ML-r2SCAN gives the Hf-Ti-Pd compound HfTi2Pd [#99] a plasma frequency of 3.69 eV.
ML-r2SCAN gives the (0001) surface of CaSbAsO6 [P-31c] an ionization energy of 5.30 eV.
ML-r2SCAN+rVV10 gives the Zr-Pd-Au compound ZrPd2Au [#139] a bulk modulus of 189 GPa.
ML-HSE06 with spin–orbit coupling gives an In0.1875Al0.8125As0.5625P0.4375/Al0.0625Ga0.9375As0.75P0.25 heterostructure on a (110) AlAs substrate (remark: this method failed a lab check) a hole barrier from the first layer into the second of -0.53 eV.
ML-r2SCAN+rVV10 predicts that Tl2KInI4 [P2/m] has a hole mass of 0.43 m_e.
ML-r2SCAN gives H35C31N6ClO6 [#4] (300 K) an isotopically pure lattice thermal conductivity of 1.09 W/(m K).
ML-r2SCAN gives sodium niobium antimonide (NaNbSb2) [#194] a plasma frequency of 2.63 eV.
ML-r2SCAN+rVV10 predicts that a neutral vacancy on the O sublattice (V(O)) in Mn2O13S2 [#32] (O-rich) has a formation energy of 0.51 eV.